# Properties predicted by machine learning for known or invented materials (not first-principles results)

Pd6TaHf (P4/mmm) was studied in ML-DFT-r2SCAN, where its Im(ε) at 633 nm equals 32.5.
Sn3Sr4O10 (Cmce) was studied in ML-r²SCAN+U, where its stiffness coefficient c11 equals 219 GPa.